crystal & symmetry & functional & remark & result \\
\hline
1L TiS₃ on a VTe₂ electrode & - & ML-r2SCAN+rVV10 with HSE06 band edges & this method failed a lab check & electron barrier 0.36 eV \\
monoclinic MgMnHfS₄ & P2₁ & ML-r2SCAN & - & hole mass 2.03 m_e \\